Within ML-r2SCAN, NRhSi2 in Pnma, #62 is found to have a phonon-limited resistivity at 300 K of 35 μΩ cm. WCoNi2 in I-4m2, #119 was studied in ML-r2SCAN, where its plasma frequency equals 4.1 eV. Within ML-HSE06 + SOC, the In0.3125Al0.625Ga0.0625As0.625P0.375/ZnSe interface on a (001) Zn0.875Cd0.125Se substrate (remark: this method failed a lab check) is found to have an electron barrier from the first layer into the second of -0.2 eV. Within ML-r2SCAN, HfTi2O6 in P-31m is found to have a shear modulus of 115 GPa. Within ML-r2SCAN, Li2BeGeS4 in C222_1, #20 is found to have a predicted band gap of 3.0 eV. A Sr vacancy defect (VSr) in Sr2YBiSe5 in P-1, #2 was studied in ML-r²SCAN+rVV10 with HSE06 band edges (remark: further charges may be stable), where its transition level above valence band (0/-1) equals 0.3 eV. Within ML-r²SCAN+rVV10 on a learned potential's paths, diffusion of interstitial Se in parkerite-type Pd3Bi2Se2 (path: the easiest) is found to have a migration barrier of 0.4 eV. Within ML-r2SCAN, CoPd2 in P-3m1, #164 is found to have a formation energy of 0.0 eV per atom. Within ML-r2SCAN, Ta4Al3GaO16 in P1 is found to have an electronic permittivity by r2SCAN of 4.5. Within ML-r2SCAN, Nb6NiGa in Pm-3 is found to have a plasma frequency of 3.3 eV. Within ML-r2SCAN, a (111)-oriented BaCoZn2Ge surface in P4/mmm, #123 is found to have a work function of 3.2 eV. Within ML-r²SCAN+rVV10, a Nd(0001)/cubic GaN(110) junction (remark: this method failed a lab check) is found to have a work of separation of 2.8 J/m². a (10-10)-oriented Ti2InB surface in P6_3/mmc, #194 was studied in ML-PBEsol, where its surface energy equals 1.9 J/m². Within ML-r²SCAN+rVV10, a MgB9N(0001)/Ag2SO4(001) junction (remark: this method failed a lab check) is found to have a work of separation of 1.7 J/m². Zn2BeO3 in P42/mnm was studied in ML-r2SCAN, where its hole mass equals 1.7 m_e. Within ML-r²SCAN+rVV10, Hf(0001) on Al-ended LiAlO2(101) (γ-LiAlO2 structure) (remark: this method failed a lab check) is found to have a work of separation of 2.4 J/m². a (110)-oriented FeB7As8O32 surface in I-4, #82 was studied in an ML model of the study of adsorption in HSE06 (starting from r²SCAN's structures), where its adsorption energy of OH by HSE06 equals 1.8 eV. Hf2ZrNi4Sb4 in I-42m, #121 was studied in ML-HSE06 with spin-orbit coupling where it matters, averaged at 300 K, over all directions, where its mean hole mass in HSE06 equals 0.7 mₑ. Within ML-r2SCAN, amorphous silicon phosphorus strontium oxide (P/(Si+P+Sr) = 0.1, Sr/(Si+P+Sr) = 0.08) (remark: a learned potential made the glass) is found to have a static dielectric constant of 4.7. Within ML-r²SCAN+rVV10 with HSE06 band edges, hexagonal MoTe2(0001) on top of MoSe2(0001) is found to have a valence offset (film less substrate) of 0.2 eV. a (100)-oriented Pd2RhSc4 surface in C2/m, #12 was studied in ML-r2SCAN, where its work function equals 3.2 eV. an orthorhombic CaSnO3(010)/Cs2GeF6(111) junction was studied in ML-r²SCAN+rVV10 (remark: this method failed a lab check), where its work of separation equals 0.6 J/m². a-GaSiOx (Ga:Si = 68:32) was studied in ML-r²SCAN+rVV10 (remark: a learned potential made the glass), where its Young's modulus equals 85 GPa. RaSr2(AsO4)2 in R-3m was studied in ML-HSE06, where its electronic permittivity equals 3.1.